Estimates, from a fitted model

For each compound: ML-estimated thermal conductivity [W/(m K)]; ML-estimated bulk modulus [GPa]
PrOSbSe$_2$ is 1.44 59
Ca$_3$In$_5$P$_7$ is 4.35 62
Na$_2$TlGe$_2$Ag$_3$Se$_7$ is 0.257 29.9
yttrium(III) telluride (Y$_2$Te$_3$) is 1.69 39.1
NbAuS$_2$ is 10.4 105
Ta$_{0.4}$V$_{0.6}$C$_{0.93}$ is 25.4 302
Al$_{1.97}$Sn$_{0.03}$O$_3$ is 18.0 232
SiS2Se4 is 1.44 12.4
YInPd is 13.1 91
phosphorus trifluoride (PF$_3$) is 1.72 5.1
Zn$_2$Si is 8.5 77
Dy2Si2S7 is 1.46 53
Cd$_{0.81}$Zn$_{0.19}$Te is 2.39 42.2
MgRhCl is 20.6 62
Cs4Fe3Sn2Br17 is 0.52 12.6
V6SbS8 is 2.43 90
NaAg$_2$I$_3$ is 0.188 16.7
InBiS$_3$ (Pnma, No. 62) is 0.81 44.0
Ga2Ge0.9Si0.1S is 3.00 70
CoSc$_2$Se$_4$ is 2.17 69
KEr(WO$_4$)$_2$ is 2.92 113
PrGdSe$_3$ (Pnma, No. 62) is 1.04 68
CdHg3Se4 is 0.98 53
Mg$_2$Si$_{0.11}$Sn$_{0.89}$ is 4.16 43.4